Estimated by a model fitted to DFT

ML-predicted HSE06 predicts that the complex formed by substitutional phosphorus on the oxygen site and the vanadium interstitial in o-hafnium dioxide in Pca21, No. 29 (remark: shallow levels aren't counted) has a transition level above valence band (+6/+4) of 1.84 eV.
ML-predicted HSE06 gives the 1NN complex of the As_C substitutional defect with Ba on the C sublattice in 4H-SiC (remark: shallow levels aren't counted) a ε(+1/0) − E_V of 1.78 eV.